Surrogate-model predictions

ML-predicted DFT-HSE06 gives a nearest-neighbor Mn_Hf–Cu_i pair in monoclinic HfO2 a binding energy (positive if they attract) (Fermi level at mid-gap) of 1.58 eV.